Approximate values from a learned model for real and hypothetical materials (not calculations).

ML-r²SCAN+rVV10 predicts that Zr2Te3 (R-3) has an E_f of -1.1 eV atom⁻¹.
ML-r²SCAN+rVV10 predicts that CdAl4Sb4S (Cm) (temperature: 300) has a Tr(κL)/3 of the isotopically pure material at 300 K (BTE, r2SCAN functional) of 9 W/(m K).
ML-r²SCAN gives Ta3MnSi2C2 (P3m1) a predicted band gap of 0.0 eV.
ML-r²SCAN+rVV10 predicts that Pt3Sn(111) on top of WO2(100) (remark: this method failed a lab check) has a reversible work per unit area to separate the interface into two free surfaces of 1.7 J/m².
ML-r²SCAN gives amorphous cobalt-magnesium-tantalum-silicon (68 at.% Co, 12 at.% Mg, 9 at.% Ta and 11 at.% Si) (remark: a learned potential made the glass) a formation energy per atom (E_form) of 0.0 eV atom⁻¹.
ML-r²SCAN predicts that Sc17Ir6AsO36 (P1) has a Tr(κL)/3 of the isotopically pure material at 300 K (BTE, r2SCAN functional) of 7 W/(m K).
ML-HSE06 gives Cs2Cd3F8 (C2/m) a high-frequency relative permittivity of 2.1.
ML-HSE06 gives the (001) face of Ba3Ga2As4 (C2/c) (from the bulk band edges) an E_vac − E_VBM of 3.6 eV.
ML-r²SCAN gives Zn2GeSiF4 (I-4) a high-frequency relative permittivity of 4.4.
ML-r²SCAN predicts that the (210) face of Mn6AlGe (P4/mmm) has a surface energy σ of 1.7 J/m².
ML-r²SCAN gives Y4Mg18Al12Rh7 (Cm) a B0 of 76 GPa.
ML-r²SCAN with HSE06's shift gives a-Y0.65B0.22Ba0.13O0.467N0.645 (remark: a learned potential made the glass; this method failed a lab check) a predicted Tauc gap energy ET of 3.0 eV.
ML-r²SCAN gives a pair of Ir_Pt and Pt_Ir antisite defects in ScMgIrPt (F-43m) (charge: 0) a total energy change on exchanging the positions of two nearby atoms of 0.0 eV.
ML-r²SCAN gives the (310) face of Ta4GaC4 (I4/m) an E_vac − EF of 3.8 eV.
ML-r²SCAN and r²SCAN+rVV10 predicts that NbSe4 (C2/c) has a high-frequency relative permittivity of 9.
ML-r²SCAN+U gives Be4MnO5 (Cmc2_1) an E_f of -2.8 eV atom⁻¹.
ML-r²SCAN with HSE06 band edges predicts that a P substitutional on N (PN) in rubidium tetracyanoplatinate(II) (Imma) (remark: further charges may be stable) has a (+/0) thermodynamic transition level above the valence band edge of 0.7 eV.
ML-r²SCAN+rVV10 with HSE06 band edges gives monolayer Bi2Se3 contacted by Cd(0001) (remark: this method failed a lab check) a φBn of -0.9 eV.
ML-r²SCAN gives Ti on amorphous HfSiO4 (remark: a learned potential made the glass; this method failed a lab check) an eWF of 3.9 eV.
ML-r²SCAN gives the (110) face of LiIn3SeS4 (P222_1) a surface energy σ of 0.5 J/m².
ML-r²SCAN predicts that the (011) face of K2LaInSe4 (P2/c) has an E_vac − E_VBM of 4.8 eV.
ML-r²SCAN+rVV10 predicts that the (100) face of CsSrP (Pnma) has an E_vac − E_VBM of 1.9 eV.
ML-HSE06 predicts that Cs3C7N7 (Cmmm) has a predicted band gap of 6.1 eV.
ML-r²SCAN+rVV10 gives amorphous Zn23Ge9.8Si8.2O59 (remark: a learned potential made the glass) a formation energy per atom (E_form) of -2.0 eV atom⁻¹.
ML-r²SCAN+rVV10 gives a C15 YRh2(110)/hexagonal SrIn2P2(0001) junction (remark: this method failed a lab check) a work per unit area to separate the interface into two free surfaces of 2.8 J/m².
ML-r²SCAN with HSE06 band edges gives Ta2AlC/Si(110) (remark: this method failed a lab check) a φBn of 0.3 eV.
ML-r²SCAN+rVV10 predicts that the (11-26) face of Rb2CaEuSb2 (R3) has a surface energy σ of 0.4 J/m².
ML-HSE06 predicts that V3Ni2Si (Fd-3m) has a predicted band gap of 0.0 eV.
ML-r²SCAN gives amorphous Sr29.4B16.5O54.1 (remark: a learned potential made the glass) a static dielectric constant of 11.
ML-r²SCAN gives amorphous In49Sn31Ga11Zn9 oxide (remark: a learned potential made the glass) a static dielectric constant of 15.
ML-r²SCAN+rVV10 gives I-42d CuGaS2(101) on F-43m GaAs(110) (remark: this method failed a lab check) a work per unit area to separate the interface into two free surfaces of 0.7 J/m².
ML-r²SCAN gives As2Se2O9 (Cc) a static k value of 18.